In place of calculations or measurements, all entries below give a machine-learned model's estimate of what the named method would yield. Some random noise has been added.

The short answer is that the ML-predicted HSE pairing energy (neutral defects, > 0 is attractive) for a B interstitial defect next to Pt on a lattice site (B_i–Pt_Ge) in diamond-cubic germanium (Fd-3m) is about 2.23 eV.
With ML-predicted HSE, the pair binding energy for neutral pair from neutral constituents (positive = bound) for the (Pd_i–Bi_Si) defect complex in silicon is 0.40 eV.
This section concerns the Ca_{Ge}-Hf_{Ge} associate in germanium, whose binding energy (positive if they attract) (between neutral defects) in ML-predicted HSE is 2.4 eV.
In this work, the pair binding energy (positive = bound) for neutral pair from neutral constituents for the Cu(Ge)-Ru(Si) complex in zinc-blende Si0.5Ge0.5 (ordered alloy structure) at the ML-predicted HSE level is about 0.6 eV.
At the ML-predicted HSE level, the cluster binding energy (isolated neutral vacancy and dopants minus the neutral cluster) for a complex of one vacancy and two Zn and one Se on adjoining lattice sites in elemental silicon-I is 6.4 eV.
Question: For interstitial scandium attached to a vacancy decorated with three In on adjacent substitutional sites in diamond cubic Si (Fd3̄m, cubic), what is the interstitial detachment energy (cost of moving the added interstitial far from the cluster, all species neutral) in ML-predicted HSE? Answer: 1.5 eV.
In this work, the binding energy (positive if they attract) (between neutral defects) for silver at an interstitial site complexed with vanadium at an interstitial site in Si at the ML-predicted HSE level is 0.6 eV.
Here the binding energy of the added interstitial for an interstitial hafnium atom trapped by a vacancy decorated with four As on adjacent substitutional sites in diamond cubic Si (Fd-3m) (remark: all defects neutral) is given by ML-predicted HSE as 1.71 eV.
ML-predicted HSE predicts the pair binding energy (energy cost of separating the pair) for neutral defects for the Ru_Si-Sc_Si associate in zinc blende SiGe (alloy in an ordered configuration) to be 0.7 eV.
Q: What is the ML-predicted HSE binding energy (positive if they attract) (between neutral defects) for hafnium at an interstitial site next to chromium at an interstitial site in germanium (Ge)? A: 1.65 eV.
The ML-predicted HSE prediction for the interstitial binding energy (relative to the existing neutral cluster and a distant neutral interstitial, positive if bound) of the defect in diamond cubic Si (#227) made by adding a single copper interstitial to the vacancy-dopant cluster Zn4V is about 1.9 eV.
For the (Bi(Ge) + Cuᵢ) complex in zinc-blende SiGe (#216, an ordered alloy), the ML-predicted HSE Eb (neutral pair from neutral constituents, energy cost of separating the pair) is about 0.1 eV.
In this work, the association energy (neutral pair from neutral constituents, > 0 is attractive) for Co on Ge's site next to Fe on Ge's site in diamond-cubic Ge (Fd-3m) at the ML-predicted HSE level is 0.9 eV.
In this work, the complex binding energy for neutral defects (energy released on pairing) for a defect pair of substitutional molybdenum and substitutional silicon in diamond-cubic Ge at the ML-predicted HSE level is about 0.1 eV.
The predicted E_bind for neutral defects (energy cost of separating the pair) for B on Ge's site next to Ni on Si's site in zinc-blende SiGe (F-43m, an ordered alloy), using ML-predicted HSE, is 0.08 eV.
The ML-predicted HSE data give the binding energy E_b (energy cost of separating the pair) for neutral pair from neutral constituents for Ta_i–Cr_Ge in zincblende Si0.5Ge0.5 (compositionally ordered alloy) as 2.6 eV.
